Q: What does ML-r2SCAN+D3 give for amorphous Sb20Te12S42Se26 (remark: a learned potential made the glass)?
A: The E<sub>form</sub> is 0.0 eV/atom.

Q: What does ML-r2SCAN+D3 give for glassy Se-Sb-As (16 at.% Sb and 7 at.% As, balance Se) (remark: a learned potential made the glass)?
A: The E<sub>form</sub> is 0.0 eV/atom.

Task: estimate the ML-r2SCAN+D3 result for glassy S-As-Ga-Sb-Si (19 at.% As, 13 at.% Ga, 12 at.% Sb and 5 at.% Si, balance S) (remark: a learned potential made the glass).
Answer: E<sub>form</sub> -0.3 eV/atom

Task: estimate the ML-r2SCAN result for glassy Si<sub>31.5</sub>Mg<sub>5.9</sub>Ti<sub>2</sub>O<sub>36.4</sub>N<sub>24.3</sub> (remark: a learned potential made the glass).
Answer: E<sub>form</sub> -2.1 eV/atom

Task: estimate the ML-r2SCAN+D3 result for amorphous Si9As5Se60Te26 (remark: a learned potential made the glass).
Answer: E<sub>form</sub> 0.0 eV/atom

Task: estimate the ML-r2SCAN+D3 result for glassy Te-Ge-La-Ga (28 at.% Ge, 14 at.% La and 9 at.% Ga, balance Te) (remark: a learned potential made the glass).
Answer: E<sub>form</sub> -0.4 eV/atom

Task: estimate the ML-r2SCAN result for glassy aluminum tantalum silicon yttrium oxide (Al<sub>0.33</sub>Ta<sub>0.33</sub>Si<sub>0.28</sub>Y<sub>0.06</sub>O<sub>1.97</sub>) (remark: a learned potential made the glass).
Answer: E<sub>form</sub> -3.0 eV/atom

Task: estimate the ML-r2SCAN result for glassy yttrium silicon lanthanum oxide (Y<sub>0.44</sub>Si<sub>0.39</sub>La<sub>0.17</sub>O<sub>1.695</sub>) (remark: a learned potential made the glass).
Answer: E<sub>form</sub> -3.5 eV/atom

Task: estimate the ML-r2SCAN result for glassy Si<sub>30.5</sub>Al<sub>2.8</sub>Sc<sub>1.8</sub>O<sub>59.1</sub>N<sub>5.8</sub> (remark: a learned potential made the glass).
Answer: E<sub>form</sub> -2.7 eV/atom

Q: What does ML-r2SCAN+D3 give for glassy Se-Ge-Ga (36 at.% Ge and 13 at.% Ga, balance Se) (remark: a learned potential made the glass)?
A: The E<sub>form</sub> is -0.2 eV/atom.

Q: What does ML-r2SCAN+D3 give for amorphous Ge22Sb6Te72 (remark: a learned potential made the glass)?
A: The E<sub>form</sub> is 0.1 eV/atom.

Q: What does ML-r2SCAN give for amorphous Mg64Sc36 oxide (remark: a learned potential made the glass)?
A: The E<sub>form</sub> is -3.1 eV/atom.

Q: What does ML-r2SCAN+D3 give for glassy Se-Ge-Si (30 at.% Ge and 17 at.% Si, balance Se) (remark: a learned potential made the glass)?
A: The E<sub>form</sub> is -0.2 eV/atom.

Q: What does ML-r2SCAN+D3 give for glassy As-S-Te-Ge (16 at.% S, 14 at.% Te and 13 at.% Ge, balance As) (remark: a learned potential made the glass)?
A: The E<sub>form</sub> is 0.1 eV/atom.

Task: estimate the ML-r2SCAN result for glassy Si<sub>23.4</sub>Al<sub>14.3</sub>O<sub>50.5</sub>N<sub>11.8</sub> (remark: a learned potential made the glass).
Answer: E<sub>form</sub> -2.6 eV/atom

Task: estimate the ML-r2SCAN result for amorphous S63Sr29Ta8 oxide (remark: a learned potential made the glass).
Answer: E<sub>form</sub> -2.5 eV/atom

Q: What does ML-r2SCAN give for amorphous Ti53Ta28Si19 oxide (remark: a learned potential made the glass)?
A: The E<sub>form</sub> is -2.9 eV/atom.

Task: estimate the ML-r2SCAN result for amorphous Si69La18Al13 oxide (remark: a learned potential made the glass).
Answer: E<sub>form</sub> -3.1 eV/atom

Task: estimate the ML-r2SCAN result for glassy strontium silicon scandium titanium oxide (Sr<sub>0.44</sub>Si<sub>0.24</sub>Sc<sub>0.16</sub>Ti<sub>0.16</sub>O<sub>1.48</sub>) (remark: a learned potential made the glass).
Answer: E<sub>form</sub> -3.3 eV/atom

Q: What does ML-r2SCAN+D3 give for glassy S-Al-Si (32 at.% Al and 11 at.% Si, balance S) (remark: a learned potential made the glass)?
A: The E<sub>form</sub> is -1.0 eV/atom.

Task: estimate the ML-r2SCAN+D3 result for amorphous Ge21Ga3Te76 (remark: a learned potential made the glass).
Answer: E<sub>form</sub> 0.1 eV/atom

Task: estimate the ML-r2SCAN+D3 result for glassy Te-Ge-Sb (36 at.% Ge and 27 at.% Sb, balance Te) (remark: a learned potential made the glass).
Answer: E<sub>form</sub> 0.1 eV/atom

Q: What does ML-r2SCAN+D3 give for glassy S-Te-Ga-Si (17 at.% Te, 16 at.% Ga and 13 at.% Si, balance S) (remark: a learned potential made the glass)?
A: The E<sub>form</sub> is -0.5 eV/atom.

Task: estimate the ML-r2SCAN+D3 result for glassy Te-Se-As-Ga (28 at.% Se, 27 at.% As and 9 at.% Ga, balance Te) (remark: a learned potential made the glass).
Answer: E<sub>form</sub> -0.1 eV/atom

Task: estimate the ML-r2SCAN result for amorphous La36Mg34Si30 oxide (remark: a learned potential made the glass).
Answer: E<sub>form</sub> -3.3 eV/atom

Q: What does ML-r2SCAN+D3 give for amorphous Ge37Sb12Se34S17 (remark: a learned potential made the glass)?
A: The E<sub>form</sub> is -0.1 eV/atom.

Q: What does ML-r2SCAN+D3 give for glassy S-As (43 at.% As, balance S) (remark: a learned potential made the glass)?
A: The E<sub>form</sub> is -0.1 eV/atom.

Q: What does ML-r2SCAN give for glassy silicon yttrium lanthanum oxide (Si<sub>0.59</sub>Y<sub>0.22</sub>La<sub>0.19</sub>O<sub>1.795</sub>) (remark: a learned potential made the glass)?
A: The E<sub>form</sub> is -3.3 eV/atom.

Task: estimate the ML-r2SCAN+D3 result for glassy Se-La-V (9 at.% La and 8 at.% V, balance Se) (remark: a learned potential made the glass).
Answer: E<sub>form</sub> -0.3 eV/atom

Task: estimate the ML-r2SCAN result for amorphous Al65Si35 oxynitride with 28% N (remark: a learned potential made the glass).
Answer: E<sub>form</sub> -2.5 eV/atom

Task: estimate the ML-r2SCAN result for glassy aluminum silicon magnesium titanium oxide (Al<sub>0.6</sub>Si<sub>0.19</sub>Mg<sub>0.12</sub>Ti<sub>0.09</sub>O<sub>1.58</sub>) (remark: a learned potential made the glass).
Answer: E<sub>form</sub> -3.1 eV/atom

Task: estimate the ML-r2SCAN+D3 result for glassy Te-As-Se (31 at.% As and 24 at.% Se, balance Te) (remark: a learned potential made the glass).
Answer: E<sub>form</sub> 0.1 eV/atom